Machine-learning estimates, not calculations

compound & theory & remark & work of interfacial separation [J/m^2] \\
\hline
tetragonal TiSb2(110)/cubic Co2FeGa(100) & ML-r2SCAN+rVV10 & - & 2.78 \\
tetragonal V3B2(100)/cubic ScRh3(110) & ML-r2SCAN+rVV10 & - & 5.54 \\
orthorhombic ZrSi(001)/rhombohedral LiCoO2(0001) & ML-r2SCAN+rVV10 & this method failed a lab check: work of separation & 1.03 \\
hexagonal HfB2(0001)/hexagonal NaO(0001) & ML-r2SCAN+rVV10 & this method failed a lab check: work of separation & 3.03 \\
orthorhombic Cu3Sn(100)/tetragonal InPS4(100) & ML-r2SCAN+rVV10 & this method failed a lab check: work of separation & 0.73 \\
orthorhombic Cu2GeTe3(010)/rhombohedral NiCl2(0001) & ML-r2SCAN+rVV10 & this method failed a lab check: work of separation & 0.23 \\
I41/amd Sn(100) on P-3m1 HfS2(0001) & ML-r2SCAN+rVV10 & this method failed a lab check: work of separation & 0.48 \\
cubic RuAl(110)/tetragonal Mo3B2(201) & ML-r2SCAN+rVV10 & - & 5.17 \\
cubic ScS(100)/cubic NaBr(100) & ML-r2SCAN+rVV10 & this method failed a lab check: work of separation & 0.25 \\
hexagonal Cd(10-11)/cubic HfRu(110) & ML-r2SCAN+rVV10 & - & 2.67 \\
orthorhombic IrSi(101)/tetragonal TaO2(100) & ML-r2SCAN+rVV10 & - & 1.63 \\
trigonal ZrTe2(0001)/monoclinic Y2Si2O7(110) & ML-r2SCAN+rVV10 & this method failed a lab check: work of separation & 0.38 \\